Surrogate-model predictions

Task: estimate the estimated HSE06 result for the V_O-Fe_i pair in monoclinic HfO2 (remark: shallow levels aren't counted).
Answer: location of ε(-1/-2) above the valence band edge 5.27 eV